A fitted model's guesses for materials that may not exist.

compound, theory, unrelaxed separation energy per unit area [J m-2]
monolayer SnO on Re(0001), ML-r2SCAN+rVV10, 1.65
1L α-In₂Se₃ (tetrahedral indium down) in contact with iridium (100), ML-r2SCAN+rVV10, 2.89
1L MoSi₂N₄ in contact with nickel (110), ML-r2SCAN+rVV10, 0.78
1L platinum disulfide in contact with rhodium (111), ML-r2SCAN+rVV10, 2.00
1L bismuth telluride in contact with silver (110), ML-r2SCAN+rVV10, 0.84
1L indium monoselenide in contact with iridium ditelluride, ML-r2SCAN+rVV10, 0.28
1L gallium telluride in contact with tantalum nitride (100), ML-r2SCAN+rVV10, 1.34
1L bismuth telluride in contact with zirconium ditelluride, ML-r2SCAN+rVV10, 0.25
1L bismuth oxybromide in contact with vanadium ditelluride, ML-r2SCAN+rVV10, 0.23
1L germanium monosulfide in contact with nickel ditelluride, ML-r2SCAN+rVV10, 0.36
1L gallium selenide in contact with cobalt disilicide (110), ML-r2SCAN+rVV10, 0.42
1L bismuth oxybromide in contact with copper (100), ML-r2SCAN+rVV10, 0.50
1L bismuth selenide in contact with niobium carbide (100), ML-r2SCAN+rVV10, 0.66
1L gallium(II) sulfide in contact with iridium ditelluride, ML-r2SCAN+rVV10, 0.24
1L platinum disulfide in contact with hafnium nitride (100), ML-r2SCAN+rVV10, 2.63
1L tin monoxide in contact with 1T-TaSe₂, ML-r2SCAN+rVV10, 0.24